Surrogate-model predictions

- α-SnO, C–C defect pair (C(Sn)–C(i)): ML-predicted HSE06 hybrid DFT pair binding energy for C(Sn)⁰ + C(i)⁰ -> (C(Sn)–C(i))⁰ (energy released on pairing) 2.05 eV
- AlN, As–Sc defect pair (As(N)–Sc(Al)): surrogate HSE06 hybrid DFT pair binding energy for neutral pair from neutral constituents (energy released on pairing) -0.05 eV
- InGaZnO4 (space group P2/m), N–Sn defect pair (N(O)–Sn(Zn)), an ordered alloy: ML-estimated HSE06 hybrid DFT (remark: shallow levels aren't counted) charge-state transition level (4+/5+) referenced to the VBM 0.22 eV
- ZnSe (space group F-43m), Ba migration by the interstitial mechanism, zinc-blende, charge +2: ML-predicted r2SCAN meta-GGA migration barrier 1.14 eV
- 3C-SiC (space group F-43m), Al–Mg defect pair (Al(Si)–Mg(C)): ML-estimated HSE06 hybrid DFT pair binding energy for neutral pair from neutral constituents (energy released on pairing) 1.88 eV
- cuprite (Cu2O), Ga–C defect pair (Ga(Cu)–C(i)): surrogate HSE06 hybrid DFT pair binding energy for neutral pair from neutral constituents (energy released on pairing) 1.58 eV
- monoclinic ZrO2 (space group P21/c), interstitial Ta (Ta(i)) diffusion, 3+ charge state: ML-r2SCAN meta-GGA migration barrier 2.5 eV
- Si, Cr–F defect pair (Cr(i)–F(i)): surrogate HSE06 hybrid DFT pair binding energy for neutral pair from neutral constituents (energy released on pairing) 1.73 eV
- hafnon (HfSiO4), Re–Cu defect pair (Re(Hf)–Cu(i)): ML-predicted HSE06 hybrid DFT pair binding energy for Re(Hf)²⁻ + Cu(i)⁺ -> (Re(Hf)–Cu(i))⁻ (energy released on pairing) 2.54 eV
- monoclinic HfO2 (space group P21/c), In on Hf's site next to P on O's site: ML-HSE06 hybrid DFT pair binding energy for Fermi energy at mid-gap (energy released on pairing) 0.23 eV
- GaN, C–F defect pair (C(N)–F(N)): ML-estimated HSE06 hybrid DFT pair binding energy for C(N)⁻ + F(N)²⁺ -> (C(N)–F(N))⁺ (energy released on pairing) 1.12 eV
- β-Si3N4, Mg–Sb defect pair (Mg(Si)–Sb(Si)): surrogate HSE06 hybrid DFT pair binding energy for Mg(Si)⁻ + Sb(Si)⁺ -> (Mg(Si)–Sb(Si))⁰ (energy released on pairing) 0.75 eV
- wurtzite ZnO (space group P63mc), vacancy of Zn next to interstitial Li: ML-estimated HSE06 hybrid DFT pair binding energy for v(Zn)⁰ + Li(i)⁺ -> (v(Zn)–Li(i))⁺ (energy released on pairing) 1.16 eV
- wurtzite BeO, Li–N defect pair (Li(Be)–N(O)): ML-estimated HSE06 hybrid DFT (remark: shallow levels aren't counted) charge-state transition level (2+/3+) referenced to the VBM 0.06 eV
- antiferrodistortive SrTiO3, vacancy–C defect pair (v(O)–C(i)): surrogate HSE06 hybrid DFT pair binding energy for v(O)²⁺ + C(i)²⁺ -> (v(O)–C(i))⁴⁺ (energy released on pairing) 0.53 eV
- sapphire (Al2O3), Hf–Li defect pair (Hf(Al)–Li(Al)): ML-estimated HSE06 hybrid DFT (remark: shallow levels aren't counted) charge-state transition level (+/2+) referenced to the VBM 0.26 eV
- ZnTe, interstitial Mo (Mo(i)) diffusion, 2+ charge state: ML-r2SCAN meta-GGA migration barrier 1.03 eV
- β-Ga2O3 (space group C2/m), interstitial Ba (Ba(i)) diffusion, 2+ charge state: ML-r2SCAN meta-GGA migration barrier 1.13 eV
- h-BN, K–O defect pair (K(B)–O(N)): surrogate HSE06 hybrid DFT pair binding energy for Fermi energy at the valence band edge (energy released on pairing) 1.05 eV
- Ge, interstitial Hf (Hf(i)) diffusion, 2+ charge state: ML-predicted r2SCAN meta-GGA migration barrier 1.53 eV
- GaAs, Be–Cu defect pair (Be(i)–Cu(i)): surrogate HSE06 hybrid DFT pair binding energy for Be(i)⁰ + Cu(i)⁺ -> (Be(i)–Cu(i))⁺ (energy released on pairing) 0.79 eV
- MgO, interstitial Sb (Sb(i)) diffusion, 1+ charge state: ML-predicted r2SCAN meta-GGA migration barrier 0.85 eV
- c-In2O3, As–O defect pair (As(In)–O(i)): estimated HSE06 hybrid DFT pair binding energy for As(In)²⁺ + O(i)⁰ -> (As(In)–O(i))²⁺ (energy released on pairing) 0.59 eV
- rhombohedral LaAlO3, Fe–O defect pair (Fe(La)–O(Al)): ML-estimated HSE06 hybrid DFT pair binding energy for neutral pair from neutral constituents (energy released on pairing) 0.96 eV
- molybdenite (MoS2) (space group P63/mmc), Li–Ti defect pair (Li(Mo)–Ti(Mo)): ML-predicted HSE06 hybrid DFT pair binding energy for Li(Mo)⁻ + Ti(Mo)²⁻ -> (Li(Mo)–Ti(Mo))³⁻ (energy released on pairing) -0.13 eV
- ordered Hf0.5Zr0.5O2 (space group Pc), Hf–Y defect pair (Hf(Zr)–Y(Zr)), an ordered alloy: surrogate HSE06 hybrid DFT (remark: shallow levels aren't counted) charge-state transition level (0/+) under the CBM 5.06 eV
- zinc-blende AlAs (space group F-43m), Ag on Al's site next to Nb on Al's site: surrogate HSE06 hybrid DFT pair binding energy for Ag(Al)²⁻ + Nb(Al)⁰ -> (Ag(Al)–Nb(Al))²⁻ (energy released on pairing) 0.19 eV
- hexagonal La2O3 (space group P-3m1), P–W defect pair (P(O)–W(La)): ML-predicted HSE06 hybrid DFT pair binding energy for P(O)⁵⁺ + W(La)³⁺ -> (P(O)–W(La))⁸⁺ (energy released on pairing) -0.94 eV
- bixbyite Sc2O3 (space group Ia-3), interstitial Hf (Hf(i)) diffusion, 2+ charge state: ML-predicted r2SCAN meta-GGA migration barrier 2.35 eV
- GaP, Si–Cr defect pair (Si(Ga)–Cr(i)): ML-HSE06 hybrid DFT (remark: shallow levels aren't counted) charge-state transition level (+/2+) referenced to the VBM 0.85 eV
- GaSb, C–Ge defect pair (C(Sb)–Ge(Ga)): surrogate HSE06 hybrid DFT pair binding energy for neutral pair from neutral constituents (energy released on pairing) 0.93 eV
- argutite (GeO2), Zr–Li defect pair (Zr(Ge)–Li(i)): ML-predicted HSE06 hybrid DFT pair binding energy for Zr(Ge)⁰ + Li(i)⁺ -> (Zr(Ge)–Li(i))⁺ (energy released on pairing) 0.09 eV